# Surrogate-model predictions (not first-principles results)

ML-DFT-r2SCAN predicts that AcAl₂AmO₆ (P4₂/ncm, No. 138) has an electronic permittivity of 4.63.

ML-DFT-r2SCAN gives Sr₂YbZnPbF₁₃ (R-3, No. 148) a static dielectric constant of 10.0.

ML-r2SCAN+rVV10 predicts that a neutral La vacancy defect in SrLa₃Se₄ (Cmmm, No. 65) (La-rich) has a formation energy of 2.00 eV.

ML-DFT-r2SCAN predicts that Dy₂Sc₉Sn₂Ge₈ (Immm, No. 71) has a formation energy of -0.90 eV per atom.

ML-DFT-r2SCAN predicts that Ag₆ZnAl₅ (C2/m, No. 12) has a plasma frequency of 7.21 eV.

ML-DFT-r2SCAN predicts that amorphous SiO2/HfO2 with an oxide layer of 50% Ge and 50% Li, at 3.6×10¹⁴ cations/cm² (remark: a learned potential made the glass; this method failed a lab check; the HfO2 is largely crystalline) has a threshold shift of -0.546 V.

ML-r2SCAN+U+rVV10 predicts that the RbCO₃(110) surface (C2/c, No. 15) has an ionization potential of 5.69 eV.

ML-r2SCAN+U predicts that ZnNiPdF₆ (P-31c, No. 163) has a bulk modulus of 105 GPa.